Q: What does ML-r2SCAN meta-GGA give for rhombohedral Pt2AgSn4 (R-3m, rhombohedral)?
A: The single-crystal elastic constant C11 is 133 GPa.

Q: What does ML-r2SCAN meta-GGA give for monoclinic Hf4FePtP2 (Pm, monoclinic)?
A: The single-crystal elastic constant C11 is 278 GPa.

Q: What does ML-r2SCAN+rVV10 give for monoclinic AgSn3Te4 (P2/c, monoclinic)?
A: The single-crystal elastic constant C11 is 73 GPa.

Task: estimate the ML-r2SCAN meta-GGA result for trigonal NdScYbO6 (P-31c, trigonal).
Answer: single-crystal elastic constant C11 235 GPa

Q: What does ML-r2SCAN meta-GGA give for tetragonal Sc2ZnRh (P4/mmm, tetragonal)?
A: The single-crystal elastic constant C11 is 162 GPa.

Task: estimate the ML-r2SCAN meta-GGA result for orthorhombic V2TaSi (Ama2, orthorhombic).
Answer: single-crystal elastic constant C11 355 GPa

Task: estimate the ML-r2SCAN meta-GGA result for rhombohedral La2Pt3ZnGa4 (R3m, rhombohedral).
Answer: single-crystal elastic constant C11 152 GPa

Task: estimate the ML-r2SCAN+rVV10 result for orthorhombic Sr3GeSe4 (Pmn21, orthorhombic).
Answer: single-crystal elastic constant C11 82 GPa

Task: estimate the ML-r2SCAN meta-GGA result for hexagonal TiAuC (P-62m, hexagonal).
Answer: single-crystal elastic constant C11 354 GPa

Q: What does ML-r2SCAN+rVV10 give for tetragonal Cu2Mg2O3 (P4/mmm, tetragonal)?
A: The single-crystal elastic constant C11 is 230 GPa.

Task: estimate the ML-r2SCAN meta-GGA result for rhombohedral Sr4Ir3RhN3O (R-3m, rhombohedral).
Answer: single-crystal elastic constant C11 266 GPa

Q: What does ML-r2SCAN meta-GGA give for orthorhombic Sr2Mg2Zn10Cu5Rh5 (Pmmm, orthorhombic)?
A: The single-crystal elastic constant C11 is 164 GPa.

Task: estimate the ML-r2SCAN meta-GGA result for orthorhombic Hf2NiC (Cmcm, orthorhombic).
Answer: single-crystal elastic constant C11 326 GPa

Task: estimate the ML-r2SCAN meta-GGA result for monoclinic Ca8Sc3Pd (C2/c, monoclinic).
Answer: single-crystal elastic constant C11 42 GPa

Q: What does ML-r2SCAN meta-GGA give for tetragonal ZrAsTe4 (I41md, tetragonal)?
A: The single-crystal elastic constant C11 is 65 GPa.

Task: estimate the ML-r2SCAN meta-GGA result for orthorhombic Y4AlAg3 (Pmm2, orthorhombic).
Answer: single-crystal elastic constant C11 76 GPa